Estimates from a network trained on simulations for materials that may not exist (not calculations)

ML-r²SCAN run on Na3FeSn3S8 (R-3m) finished: plasma energy = 1.72 eV
ML-r²SCAN run on Ti5B2As (I4/mcm) finished: plasma energy = 2.40 eV